Estimates, from a fitted model

compound | ML-estimated Poisson's ratio σ
Dy2Ni2Si | 0.33
HNb4CO4 | 0.29
Ce0.69Y0.31CoSi | 0.25
Ti2CdS5 | 0.30
Si0.8Ge0.2C1.017B0.015 | 0.16
thallium trichloride | 0.30
Ga4Co | 0.25
KSc4In2 | 0.24
antimony(V) fluoride | 0.20
Mg6Ce | 0.25
Ti0.75N0.25C0.91 | 0.19
Ta3.86Ge0.14 | 0.33
Ba(KSe)2 | 0.28
Ti4Zr0.9Nb0.1C4N | 0.19
Ag0.2Li1.8S | 0.23
N3P8 | 0.22